Approximate values from a learned model:

ML-DFT (r2SCAN) predicts that Fe0.82C0.1Hf0.08 metallic glass (remark: a learned potential made the glass) has an energy of formation of 0.1 eV/atom.

ML-r2SCAN+rVV10 predicts that amorphous In18Ge8Se74 (remark: a learned potential made the glass) has an energy of formation of -0.3 eV/atom.

ML-r2SCAN+rVV10 gives amorphous boron-carbon (25 at.% B and 75 at.% C, density 3.235 g/cm³) (remark: a learned potential made the glass) an energy of formation of 0.6 eV/atom.

ML-r2SCAN+rVV10 gives a-SiBNH (atomic ratio Si:B:N:H = 28:35:18:19, density 2.603 g/cm³) (remark: a learned potential made the glass) an energy of formation of -0.1 eV/atom.

ML-r2SCAN+rVV10 predicts that a-Te0.64Se0.33Ge0.03 (remark: a learned potential made the glass) has an energy of formation of 0.1 eV/atom.

ML-r2SCAN+rVV10 gives amorphous silicon-carbon-nitrogen (78 at.% Si, 15 at.% C and 7 at.% N, density 2.364 g/cm³) (remark: a learned potential made the glass) an energy of formation of 0.2 eV/atom.

ML-r2SCAN+rVV10 gives a-Ti0.92Al0.08Ox (remark: a learned potential made the glass) an energy of formation of -3.3 eV/atom.

ML-r2SCAN+rVV10 gives a-Hf0.56Y0.35Si0.09Ox (remark: a learned potential made the glass) an energy of formation of -3.7 eV/atom.

ML-DFT (r2SCAN) gives Co0.53B0.27Al0.2 metallic glass (remark: a learned potential made the glass) an energy of formation of -0.1 eV/atom.

ML-r2SCAN+rVV10 gives a-Al0.68Nb0.32Ox (remark: a learned potential made the glass) an energy of formation of -3.1 eV/atom.

ML-r2SCAN+rVV10 predicts that a-Se0.69Te0.2Sb0.06Ge0.05 (remark: a learned potential made the glass) has an energy of formation of 0.0 eV/atom.

ML-r2SCAN+rVV10 gives a-Ge0.48S0.41Te0.11 (remark: a learned potential made the glass) an energy of formation of -0.1 eV/atom.

ML-r2SCAN+rVV10 predicts that a-Zr0.62N0.28H0.1 (density 2.348 g/cm³) (remark: a learned potential made the glass) has an energy of formation of -1.0 eV/atom.

ML-r2SCAN+rVV10 predicts that amorphous aluminum zirconium oxynitride (Al0.81Zr0.19O0.519N0.717) (remark: a learned potential made the glass) has an energy of formation of -2.2 eV/atom.

ML-r2SCAN+rVV10 gives a-GeSnOx (Ge:Sn = 70:30) (remark: a learned potential made the glass) an energy of formation of -1.7 eV/atom.

ML-r2SCAN+rVV10 predicts that amorphous Sn67Zn18Ga15 oxide (remark: a learned potential made the glass) has an energy of formation of -1.8 eV/atom.